Surrogate-model predictions

Calculations on I4/mmm Pt2Si (100)/Pm-3m HoRh (110) with ML-predicted r2SCAN+rVV10 yield a work of separation of 3.4 J/m².
With ML-predicted r2SCAN+rVV10, we obtain for Pm-3m BaNbO3(110) on P4/nmm BiOBr(001) (remark: this method failed a lab check: work of separation) a work of separation of 0.73 J/m².
With ML-predicted r2SCAN+rVV10, we obtain for Fm-3m Ir2P (111)/Fd-3m Si (111) (remark: this method failed a lab check: work of separation) a work of separation of 3.51 J/m².
Calculations on P213 PdGa (110)/P3121 AlAsO4 (01-12) with ML-predicted r2SCAN+rVV10 (remark: this method failed a lab check: work of separation) yield a work of separation of 1.43 J/m².
With ML-predicted r2SCAN+rVV10, we obtain for Pm-3m CoAl (110)/P3221 SiO2 (01-11) (remark: this method failed a lab check: work of separation) a work of separation of 1.96 J/m².
With ML-predicted r2SCAN+rVV10, we obtain for Fm-3m PbS(110) on R-3m KHoS2(10-14) a work of separation of 0.55 J/m².
Calculations on Pm-3m YZn (110)/Cmc21 Ca3Ti2O7 (110) with ML-predicted r2SCAN+rVV10 (remark: this method failed a lab check: work of separation) yield a work of separation of 1.47 J/m².
Calculations on Cmcm CrB(010) on P63/mmc Ti(10-10) with ML-predicted r2SCAN+rVV10 yield a work of separation of 5.65 J/m².
Calculations on Fm-3m ScN (100)/R-3m BaNiF6 (10-10) with ML-predicted r2SCAN+rVV10 yield a work of separation of 1.62 J/m².
Calculations on I-42m Ag2ZnSnS4 (001)/Pca21 Bi2MoO6 (110) with ML-predicted r2SCAN+rVV10 yield a work of separation of 0.54 J/m².
With ML-predicted r2SCAN+rVV10, we obtain for a Rh (111)/YAlO3 (010) stack (remark: this method failed a lab check: a work of adhesion's change between two substrates) a work of separation of 2.26 J/m².
With ML-predicted r2SCAN+rVV10, we obtain for Pm-3m SrMg (111)/I4/mcm Ta5Ge3 (110) a work of separation of 2.25 J/m².
With ML-predicted r2SCAN+rVV10, we obtain for Pmn21 WTe2 (001)/P42/nmc HfO2 (101) (remark: this method failed a lab check: work of separation) a work of separation of 0.45 J/m².
With ML-predicted r2SCAN+rVV10, we obtain for R-3m Sb (01-15)/Fm-3m Au (110) a work of separation of 1.35 J/m².
With ML-predicted r2SCAN+rVV10, we obtain for R-3m Bi2Te3 (0001)/Pm-3m KTaO3 (110) a work of separation of 0.31 J/m².
Calculations on a Sr (001)/rutile-structured GeO2 (101) stack with ML-predicted r2SCAN+rVV10 (remark: this method failed a lab check: a work of adhesion's change between two substrates) yield a work of separation of 3.25 J/m².
With ML-predicted r2SCAN+rVV10, we obtain for Pm-3n Nb3Te (100)/R-3m HgIn (01-12) a work of separation of 2.35 J/m².
With ML-predicted r2SCAN+rVV10, we obtain for Cmcm CaAg (010)/P-3m1 Ta2C (0001) a work of separation of 2.09 J/m².
With ML-predicted r2SCAN+rVV10, we obtain for P42/mnm TaO2 (100)/I4/mcm Mo5Si3 (100) a work of separation of 2.16 J/m².
Calculations on F-43m CdTe(100) on F-43m YPtSb(100) with ML-predicted r2SCAN+rVV10 yield a work of separation of 1.19 J/m².
Calculations on Pm-3m NdB6 (111)/Pm-3n Nb3Au (110) with ML-predicted r2SCAN+rVV10 yield a work of separation of 3.28 J/m².
Calculations on P4/mbm Mo3B2(201) on P-6m2 TaN(10-10) with ML-predicted r2SCAN+rVV10 yield a work of separation of 2.75 J/m².
With ML-predicted r2SCAN+rVV10, we obtain for Al(111) on N-ended TaN(0001) (tungsten carbide structure) (remark: this method has passed no lab check, and failed one on pairs that react) a work of separation of 4.31 J/m².
With ML-predicted r2SCAN+rVV10, we obtain for P21/c Co2Al9 (001)/Fm-3m PbF2 (110) (remark: this method failed a lab check: work of separation) a work of separation of 0.95 J/m².
With ML-predicted r2SCAN+rVV10, we obtain for P63mc AlN (0001)A/P-3m1 SnS2 (0001) a work of separation of 1.2 J/m².
With ML-predicted r2SCAN+rVV10, we obtain for Pm-3m CsCl (110)/P21/m TiS3 (001) a work of separation of 0.25 J/m².
With ML-predicted r2SCAN+rVV10, we obtain for I-42d CuGaSe2 (110)/Pnma Sb2S3 (100) a work of separation of 0.27 J/m².
With ML-predicted r2SCAN+rVV10, we obtain for I4/mmm Ba2ZrO4 (001)/Pnma Sr2Si (001) a work of separation of 0.77 J/m².
With ML-predicted r2SCAN+rVV10, we obtain for P-3m1 Zr5Te6 (11-20)/F-43m CdS (110) (remark: this method failed a lab check: work of separation) a work of separation of 1.01 J/m².
Calculations on Fm-3m LaH2 (111)/I4/m Nb5Se4 (100) with ML-predicted r2SCAN+rVV10 yield a work of separation of 1.14 J/m².
Calculations on Fm-3m ZrN(100) on P63mc CdS(10-10) with ML-predicted r2SCAN+rVV10 (remark: this method failed a lab check: work of separation) yield a work of separation of 1.13 J/m².
Calculations on Pnma ZrGe (001)/Cmcm NbB (111) with ML-predicted r2SCAN+rVV10 yield a work of separation of 3.13 J/m².